## Cs₆K₄Rb₂BrCl₃F₃₂ (space group P1)
ML-HSE06 results
estimated least direct gap: 3.9 eV

## Ca6Ac3AlGa2O15 (space group P21)
ML-r2SCAN+U results
estimated least direct gap: 4.1 eV

## Si3GeF8 (space group P-4)
ML-r2SCAN+rVV10 results
estimated least direct gap: 4.9 eV

## VCrSeO₅F₄ (space group P2₁/c)
ML-HSE06 results
estimated least direct gap: 3.4 eV

## Hg2Cd3Te5 (space group C2)
ML-r2SCAN+rVV10 results
estimated least direct gap: 0.5 eV

## Ba₂LaSe₂S₂ (space group I4/mmm)
ML-HSE06 results
estimated least direct gap: 1.8 eV

## Tl₄VSi₃O₁₄ (space group Cm)
ML-HSEsol results
estimated least direct gap: 1.8 eV

## MgBe3S4 (space group Pmn21)
ML-r2SCAN+rVV10 results
estimated least direct gap: 4.2 eV